Machine-learning estimates, not calculations

ML-r2SCAN+rVV10 gives cubic PdCu3(100) on a Ruddlesden-Popper Ca3Ti2O7(100) substrate (remark: this method failed a lab check: work of separation) an interface separation energy of 1.12 J/m².

ML-r2SCAN+rVV10 gives cubic MgPd(100) on a trigonal SrGeTeO6(11-20) substrate (remark: this method failed a lab check: work of separation) an interface separation energy of 2.61 J/m².

ML-r2SCAN+rVV10 gives cubic SrMg(110) on a tetragonal InGaP2(100) [zincblende (110)] substrate (remark: this method failed a lab check: work of separation) an interface separation energy of 1.97 J/m².

ML-r2SCAN+rVV10 predicts that the BeAl2O4(100)–Li(110) interface (remark: this method failed a lab check: a work of adhesion's change between two substrates) has a work of interfacial separation per unit area of 2.08 J/m².

ML-r2SCAN+rVV10 predicts that cubic C(100) on an orthorhombic LaInO3(100) substrate has an interface separation energy of 2.25 J/m².

ML-r2SCAN+rVV10 predicts that orthorhombic Ru2Si(100) on an α-Ti3SiC2(0001) substrate has an interface separation energy of 5.52 J/m².

ML-r2SCAN+rVV10 predicts that C2/m MgV2O6(001) on Fm-3m CeO2(110) has an interface separation energy of 0.65 J/m².

ML-r2SCAN+rVV10 gives tetragonal Pt3Ge(112) on a cubic LaN(100) substrate (remark: this method failed a lab check: work of separation) an interface separation energy of 2.37 J/m².

ML-r2SCAN+rVV10 gives R-3m Ti5Al2C3(0001) on Pm-3m LaB6(111) an interface separation energy of 3.83 J/m².

ML-r2SCAN+rVV10 gives monoclinic TaS3(10-1) on a hexagonal ScB2(10-11) substrate an interface separation energy of 1.31 J/m².

ML-r2SCAN+rVV10 predicts that bcc Mo(110) on a tetragonal MgSiAs2(001) substrate (remark: this method failed a lab check: work of separation) has an interface separation energy of 3.12 J/m².

ML-r2SCAN+rVV10 predicts that tetragonal AgInS2(110) on a cubic Cu3TaSe4(110) substrate has an interface separation energy of 0.72 J/m².

ML-r2SCAN+rVV10 predicts that cubic Pd3Sn(100) on a TiSi2(010) (Fddd) substrate has an interface separation energy of 3.78 J/m².

ML-r2SCAN+rVV10 predicts that Fm-3m Au(111) on R-3 Zn2SiO4(11-20) (remark: this method failed a lab check: work of separation) has an interface separation energy of 0.89 J/m².

ML-r2SCAN+rVV10 predicts that cubic Ir(111) on a cubic MgPd(111) substrate has an interface separation energy of 3.53 J/m².

ML-r2SCAN+rVV10 predicts that orthorhombic LaInO3(110) on a foordite SnNb2O6(100) substrate has an interface separation energy of 1.09 J/m².

ML-r2SCAN+rVV10 predicts that tetragonal TaAs(103) on a cubic BaMoO3(110) substrate has an interface separation energy of 1.01 J/m².

ML-r2SCAN+rVV10 gives hexagonal LiPd(10-11) on a rhombohedral Al4C3(0001) substrate (remark: this method failed a lab check: work of separation) an interface separation energy of 1.57 J/m².

ML-r2SCAN+rVV10 gives orthorhombic Ir2Si(010) on an orthorhombic Pd3B(001) substrate an interface separation energy of 3.8 J/m².

ML-r2SCAN+rVV10 predicts that tetragonal Nb4O5(101) on a hexagonal Ti2AlC(0001) substrate has an interface separation energy of 3.37 J/m².

ML-r2SCAN+rVV10 predicts that cubic ZrRh3(100) on a tetragonal Ni3P(100) substrate has an interface separation energy of 4.04 J/m².

ML-r2SCAN+rVV10 gives orthorhombic NdGaO3(001) on a cubic Si(110) substrate an interface separation energy of 2.12 J/m².

ML-r2SCAN+rVV10 gives P63/mmc Pm(0001) on R-3m KLaS2(0001) (remark: this method failed a lab check: work of separation) an interface separation energy of 0.41 J/m².

ML-r2SCAN+rVV10 predicts that I4/mcm CoSn2(101) on P4/nmm LaCuOSe(101) (remark: this method failed a lab check: work of separation) has an interface separation energy of 0.69 J/m².